Estimated by a model fitted to DFT

Calculations on the hexagonal Pt2Ge(10-10)/cubic KCl(110) interface with ML-predicted r2SCAN+rVV10 (remark: this method failed a lab check: work of separation) yield a work of separation of 0.53 J m-2.
Calculations on Im-3m V(100) on F-43m InP(100) with ML-predicted r2SCAN+rVV10 (remark: this method failed a lab check: work of separation) yield a work of separation of 3.63 J m-2.
With ML-predicted r2SCAN+rVV10, we obtain for Re(0001) in contact with GaN(10−10) (remark: this method failed its lab check) a work of separation of 2.63 J m-2.
Calculations on the hexagonal SrAg5(10-10)/hexagonal Zr3Al3C5(0001) interface with ML-predicted r2SCAN+rVV10 yield a work of separation of 2.03 J m-2.
With ML-predicted r2SCAN+rVV10, we obtain for Cmcm LaRh(001) on P-3m1 CaI2(0001) (remark: this method failed a lab check: work of separation) a work of separation of 0.28 J m-2.
Calculations on I4/mmm PbF4(001) on Fm-3m MgSe(100) with ML-predicted r2SCAN+rVV10 yield a work of separation of 1.05 J m-2.
With ML-predicted r2SCAN+rVV10, we obtain for the tetragonal Ta2B(211)/cubic TiN(100) interface a work of separation of 2.51 J m-2.
With ML-predicted r2SCAN+rVV10, we obtain for the fluorite-type HgF2(110)/tetragonal ZnF2(100) interface a work of separation of 0.56 J m-2.
With ML-predicted r2SCAN+rVV10, we obtain for the NaCl-type LuN(100)/cubic CuBr(110) interface a work of separation of 0.94 J m-2.
Calculations on the orthorhombic YGe3(010)/orthorhombic Pd3Te2(021) interface with ML-predicted r2SCAN+rVV10 yield a work of separation of 2.69 J m-2.
Calculations on Pm-3m CoAl(111) on P63/mmc Tl(0001) with ML-predicted r2SCAN+rVV10 yield a work of separation of 2.22 J m-2.
Calculations on the cubic RuAl(100)/cubic YbHg(111) interface with ML-predicted r2SCAN+rVV10 yield a work of separation of 3.1 J m-2.
With ML-predicted r2SCAN+rVV10, we obtain for P42/mnm TaO2(100) on P63/mmc TiSe(10-10) a work of separation of 0.67 J m-2.
With ML-predicted r2SCAN+rVV10, we obtain for P63/mmc Zn(0001) on Im-3m Li(100) a work of separation of 1.32 J m-2.
Calculations on the cubic ZrRu(110)/orthorhombic Nb2C(100) interface with ML-predicted r2SCAN+rVV10 yield a work of separation of 3.39 J m-2.
Calculations on the tetragonal WB(112)/tetragonal YSi2(001) interface with ML-predicted r2SCAN+rVV10 yield a work of separation of 2.8 J m-2.